{"formula": "Mo49La23Zn14Al14 metallic glass (at.%)", "xc": "ML-r2SCAN", "remark": "a learned potential made the glass; the modulus is about 15% above a fully relaxed glass's", "elastic modulus (E) [GPa]": 72}
{"formula": "a-Mg11Nb9Si80 (at.%)", "xc": "ML-r2SCAN", "remark": "a learned potential made the glass; the modulus is about 15% above a fully relaxed glass's", "elastic modulus (E) [GPa]": 102}
{"formula": "a-As29Sb16Te4Se51 (at.%)", "xc": "ML-r2SCAN+rVV10", "remark": "a learned potential made the glass", "elastic modulus (E) [GPa]": 17.4}
{"formula": "a-Bi2O3–Ta2O5 (79 mol% Bi2O3, 21 mol% Ta2O5)", "xc": "ML-r2SCAN+rVV10", "remark": "a learned potential made the glass", "elastic modulus (E) [GPa]": 51.6}
{"formula": "amorphous Sc37Al32Sn31 oxide", "xc": "ML-r2SCAN+rVV10", "remark": "a learned potential made the glass", "elastic modulus (E) [GPa]": 140}
{"formula": "a-Sb9Se77S14 (at.%)", "xc": "ML-r2SCAN+rVV10", "remark": "a learned potential made the glass", "elastic modulus (E) [GPa]": 12.6}
{"formula": "amorphous Si83B17 oxynitride with 50% N", "xc": "ML-r2SCAN+rVV10", "remark": "a learned potential made the glass", "elastic modulus (E) [GPa]": 145}
{"formula": "amorphous Se96Sn4 oxide", "xc": "ML-r2SCAN+rVV10", "remark": "a learned potential made the glass", "elastic modulus (E) [GPa]": 36.8}
{"formula": "Fe41W31B28 metallic glass (at.%)", "xc": "ML-r2SCAN", "remark": "a learned potential made the glass; the modulus is about 15% above a fully relaxed glass's", "elastic modulus (E) [GPa]": 226}
{"formula": "a-Ge34Si18Te14S34 (at.%)", "xc": "ML-r2SCAN+rVV10", "remark": "a learned potential made the glass", "elastic modulus (E) [GPa]": 28.5}
{"formula": "amorphous B82Mo18 oxide", "xc": "ML-r2SCAN+rVV10", "remark": "a learned potential made the glass", "elastic modulus (E) [GPa]": 35.0}
{"formula": "a-SiO2–B2O3–Y2O3 (83 mol% SiO2, 9.9 mol% B2O3, 7 mol% Y2O3)", "xc": "ML-r2SCAN+rVV10", "remark": "a learned potential made the glass", "elastic modulus (E) [GPa]": 60}
{"formula": "a-Fe52Ti16N32 (at.%)", "xc": "ML-r2SCAN", "remark": "a learned potential made the glass; the modulus is about 15% above a fully relaxed glass's", "elastic modulus (E) [GPa]": 160}
{"formula": "a-H32N35Si33 (2.553 g/cm3)", "xc": "ML-r2SCAN+rVV10", "remark": "a learned potential made the glass", "elastic modulus (E) [GPa]": 153}
{"formula": "a-Ga0.85Ba0.15O0.7N0.48", "xc": "ML-r2SCAN+rVV10", "remark": "a learned potential made the glass", "elastic modulus (E) [GPa]": 100}
{"formula": "a-BaO–Ta2O5 (77.3 mol% BaO, 22.7 mol% Ta2O5)", "xc": "ML-r2SCAN+rVV10", "remark": "a learned potential made the glass", "elastic modulus (E) [GPa]": 47.4}